{"compound": "amorphous zirconium hafnium oxynitride (Zr₀.₇₆Hf₀.₂₄O₁.₇₆₉N₀.₁₅₄)", "method": "ML-r2SCAN+rVV10", "remark": "a learned potential made the glass", "Young modulus [GPa]": 145}